Compound, Symmetry, Case, Theory, Remark, Result
Mn8NiTe4S3, "R-3m, rhombohedral", -, ML-r2SCAN+rVV10, -, absorption cross section per unit volume of a small sphere in water from 700 to 1350 nm 4.37 μm²/μm³
CaIr3, "P6_3/mmc, hexagonal", neutral vacant iridium site, ML-r²SCAN, -, net magnetic moment of the vacancy supercell relative to the pristine supercell 0.001 μ_B
IrGe2O6, "P4_2/mnm, tetragonal", neutral vacant oxygen site, ML-r²SCAN, -, net magnetic moment of the vacancy supercell relative to the pristine supercell 0.013 μ_B
MnThN3, "Pm-3m, cubic", -, ML-GGA-PBEsol, -, absolute spin polarisation at the Fermi level 0.6 %
Sr2MnB6O12, "R-3, rhombohedral", -, ML-r2SCAN+U, -, θ_D (from mean phonon frequency) 1116 K
MoSi2P4, "R3m, rhombohedral", "nitrogen dopant on a phosphorus site, under the most favorable growth conditions for the defect", ML-r2SCAN with HSE06 band edges, further charges may be stable, ΔE_f(q = 0) with the Fermi energy at the VBM 1.40 eV
PbTaS2, "P6_3/mmc, hexagonal", -, ML-r²SCAN, -, minimum reflectance of the dip 32.9 %
Mn2CdW, "P4/mmm, tetragonal", -, ML-r²SCAN, -, absolute spin polarisation at the Fermi level 12.9 %
Ba3SrSiPb4Se10, "P2_1, monoclinic", 300 K, ML-r2SCAN+rVV10, -, frequency at which the normalised accumulated lattice thermal conductivity reaches 90% 88 cm⁻¹
La3OPd2 (101), "P4/mmm, tetragonal", -, ML-r²SCAN, -, mean tensile surface stress (τ_11 + τ_22)/2 1.11 N/m
I-42m Zr3GeO8(101) on I4/mmm Ba2SnO4(001), -, -, ML-r2SCAN+rVV10, -, interface dipole barrier 2.16 eV
C2H6MgO6, Pbca, -, ML-r2SCAN+rVV10 shifted to the HSE06 gap, -, Abbe value 69